## B8 BeS (11-20)
ML-r2SCAN results
ionization potential (IP): 6.26 eV

## orthorhombic BaTa6O16 (010) (Amm2)
ML-r2SCAN+U results
ionization potential (IP): 6.41 eV